ML-r2SCAN predicts that HfCsRbF₆ (Pbcn) has a hole effective mass of 27.8 m_e.
ML-r2SCAN+rVV10 gives strontium phosphide (R3̄c) a hole effective mass of 2.01 m_e.
ML-r2SCAN gives PdMgTi₂O₆ (R3̄) a hole effective mass of 4.7 m_e.
ML-r2SCAN gives BiPO4 (P-1) a hole effective mass of 2.14 m_e.
ML-HSE06 with spin-orbit coupling where it matters, averaged at 300 K, over all directions predicts that Zn3SnPN5 (Pnma) has an average hole effective mass (HSE06) of 1.12 m_e.
an ML model of a calculation of effective masses (r2SCAN on HSE06's structure, without spin-orbit coupling) predicts that Mg3Ga4AlSi3BN12 (Pc) has a mean hole effective mass m_h* of 2.14 m_e.
ML-r2SCAN predicts that Bi8H2C2SO20 (R-3) has a hole effective mass of 3.3 m_e.
ML-r2SCAN+rVV10 predicts that ScZnCsS₃ (Cmcm) has a hole effective mass of 0.79 m_e.
ML-r2SCAN predicts that KTlTeF6 (P4/mmm) has a hole effective mass of 2.03 m_e.
ML-r2SCAN gives GaInSr₃O₆ (R3̄c) a hole effective mass of 4.0 m_e.
ML-r2SCAN+U+rVV10 gives Mn₃Tl₂Br₈ (C2/m) a hole effective mass of 2.48 m_e.
ML-r2SCAN gives ScHgKF₆ (P3̄1c) a hole effective mass of 18.5 m_e.
ML-r2SCAN predicts that Sn₁₁GeSe₂₄ (P3̄m1) has a hole effective mass of 1.00 m_e.
ML-r2SCAN+rVV10 gives SnIn₆Cd₂Te₆Se₆ (P1) a hole effective mass of 1.05 m_e.
ML-r2SCAN predicts that B₂IrCrSe₆ (C2/c) has a hole effective mass of 1.03 m_e.
ML-r2SCAN+rVV10 predicts that Dy(IO₃)₃·2H₂O (P1̄) has a hole effective mass of 5.7 m_e.
ML-r2SCAN+rVV10 gives TeS₇Cl₂ (Pnma) a hole effective mass of 2.93 m_e.
ML-r2SCAN+rVV10 gives Cs3Li2I5 (Pnma) a hole effective mass of 3.08 m_e.
ML-r2SCAN gives ScFrP₄O₁₂ (C2/m) a hole effective mass of 10.3 m_e.
ML-r2SCAN+rVV10 predicts that PrBa₂FrF₉ (P1) has a hole effective mass of 13.3 m_e.
ML-r2SCAN+U predicts that Ga2TaPO6 (P-1) has a hole effective mass of 1.67 m_e.
ML-r2SCAN+rVV10 gives K3Bi2PuS6 (C2/m) a hole effective mass of 19.9 m_e.
ML-r2SCAN gives KAgPdS5 (P21/m) a hole effective mass of 1.31 m_e.
ML-r2SCAN+rVV10 gives Na₃BrTe (Pm3̄m) a hole effective mass of 1.16 m_e.
ML-r2SCAN gives LiInMnO4 (P-1) a hole effective mass of 3.7 m_e.
ML-r2SCAN predicts that KRb₄F₅ (C2/c) has a hole effective mass of 8.5 m_e.
ML-r2SCAN+rVV10 gives KZnH8BrN2Cl2 (P-1) a hole effective mass of 5.0 m_e.
ML-r2SCAN+rVV10 predicts that AgNa₂SbCl₆ (R3) has a hole effective mass of 1.57 m_e.
ML-r2SCAN, averaged at 300 K, over all directions predicts that SrSc2Se4 (Pnma) has a mean hole effective mass m_h* of 0.60 m_e.
ML-r2SCAN+rVV10 predicts that Al₂ZnSe₃S (P1) has a hole effective mass of 1.08 m_e.
ML-r2SCAN gives barium hexafluorostannate (R3̄) a hole effective mass of 10.1 m_e.
ML-r2SCAN gives BaMnO2 (P3m1) a hole effective mass of 4.6 m_e.